ML-r²SCAN+rVV10 gives Tc5AlSb3 (P63/mcm) a crystal binding energy relative to isolated atoms of 5.05 eV per atom.
ML-r2SCAN meta-GGA gives RbLi4SbAs2 (P-3m1) a crystal binding energy relative to isolated atoms of 2.58 eV per atom.